Machine-learning estimates for real and hypothetical materials

| Crystal | Symmetry | Case | Method | Result |
|---|---|---|---|---|
| As2Cd | P21/c, no. 14 | - | ML-r2SCAN | lattice contribution to the thermal conductivity at 300 K (directional average, single isotope per element, r2SCAN + BTE) 4.0 W/(m K) |
| Ag3S4Ta | I-42m, no. 121 | at 300 K | ML-r2SCAN+rVV10 | isotopically pure lattice thermal conductivity 0.41 W/(m K) |
| AsFMnSr | Cm, no. 8 | at 300 K | ML-r2SCAN | isotopically pure lattice thermal conductivity 4.6 W/(m K) |
| Ca2MgO3 | Cmce, no. 64 | - | ML-r2SCAN | lattice contribution to the thermal conductivity at 300 K (directional average, single isotope per element, r2SCAN + BTE) 8.5 W/(m K) |
| CsNaSnSiTe4 | P21/c | temperature: 300 | ML-r2SCAN+rVV10 | lattice contribution to the thermal conductivity at 300 K (directional average, single isotope per element, r2SCAN + BTE) 0.269 W/(m K) |
| GaLa3P4 | P21/m, no. 11 | - | ML-r2SCAN | lattice contribution to the thermal conductivity at 300 K (directional average, single isotope per element, r2SCAN + BTE) 2.98 W/(m K) |
| AlO6SbSr2 | P21/c, no. 14 | at 300 K | ML-r2SCAN | isotopically pure lattice thermal conductivity 4.2 W/(m K) |
| ordered Ba3.5Sr0.5Ca8PN7 | P-3m1, no. 164 | at 300 K | ML-r2SCAN | isotopically pure lattice thermal conductivity 1.66 W/(m K) |
| ordered K0.5Li0.5NbSe2 | P-3m1, no. 164 | at 300 K | ML-r2SCAN | isotopically pure lattice thermal conductivity 7.5 W/(m K) |
| La2O2Te | Amm2, no. 38 | at 300 K | ML-r2SCAN+rVV10 | isotopically pure lattice thermal conductivity 6.7 W/(m K) |
| Na2P2S6 | Immm, no. 71 | at 300 K | ML-r2SCAN+rVV10 | isotopically pure lattice thermal conductivity 0.83 W/(m K) |
| Mg3Se5Sm2Te | Pbcn, no. 60 | temperature: 300 | ML-r2SCAN | lattice contribution to the thermal conductivity at 300 K (directional average, single isotope per element, r2SCAN + BTE) 1.16 W/(m K) |